ML estimates for possibly hypothetical materials.

ML-r²SCAN+rVV10 run on Sc4CdS2 (space group Cmcm), (201) surface finished: surface energy = 1.24 J/m2
ML-DFT (r2SCAN) run on YSm2Th4N7 (space group P1), (-121) surface finished: surface energy = 1.23 J/m2